amorphous Si67Ti19Y14 oxynitride with 22% N was studied in ML-HSE06 hybrid DFT (remark: a learned potential made the glass), where its predicted energy gap including band tails equals 3.45 eV.
Within ML-r2SCAN meta-GGA, one indium and one lanthanum atom with their lattice sites swapped in La4In2O (I4/mmm) (charge: 0) is found to have a total energy change on exchanging the positions of two nearby atoms of 2.98 eV.
Within ML-HSE06 hybrid DFT, RbTlZnP2O7 (P21/c) is found to have a predicted band gap of 5.69 eV.
PtBi on top of c-BN(001) was studied in ML-r2SCAN meta-GGA, where its interfacial energy γ equals 4.92 J/m².
Within an ML model of the study of adsorption in HSE06 (starting from r2SCAN's structures), the (110) SrGd2BeO5 surface (Pna21) is found to have a ΔE_ads(OH) at the HSE06 level of 0.36 eV.
a film of cubic Al(100) on cubic LiI(110), coincidence cell 3 was studied in ML-r2SCAN+rVV10 with HSE06 band edges (remark: this method failed a lab check), where its n-type Schottky barrier equals 2.69 eV.
RhPd4Pt5 (P4/mmm) was studied in ML-r2SCAN meta-GGA, where its plasma frequency ωp equals 6.41 eV.
Within ML-r2SCAN+U and HSE06, Sc4Tl3InTe4O24 (P-31c) is found to have an ε∞ of 4.19.
The (010) surface of Rb2UCu2S3Cl (Cc) (from the bulk band edges) was studied in ML-HSE06 hybrid DFT, where its IP equals 3.77 eV.
Neutral V_Ca in CaRu2Ge2 (I4/mmm) (Ca-rich limit) was studied in ML-r2SCAN meta-GGA, where its defect formation enthalpy ΔHf equals 4.05 eV.
Within ML-r2SCAN meta-GGA, the (0001) Ba5Nb4O15 surface (P-3m1) is found to have an IP of 5.14 eV.
A dilute Sr solute in La (P63/mmc) was studied in ML-r2SCAN meta-GGA, where its solution energy relative to the elemental solute equals 0.42 eV.
Within ML-HSE06 hybrid DFT, HfRu2Se6 (P63/mcm) is found to have a predicted band gap of 0.07 eV.
Within ML-r2SCAN+rVV10, Ca2SiSe4 (P321) is found to have an average lattice thermal conductivity κL at room temperature without isotope scattering (Boltzmann transport equation, r2SCAN) of 0.87 W m⁻¹ K⁻¹.
Within ML-r2SCAN+rVV10, VO2Cl (P4/n) is found to have a bulk elastic modulus of 25.5 GPa.
Within ML-r2SCAN+rVV10 with HSE06 band edges, a film of cubic Al(100) on tetragonal MgF2(100) (remark: this method failed a lab check) is found to have an n-type Schottky barrier of 2.26 eV.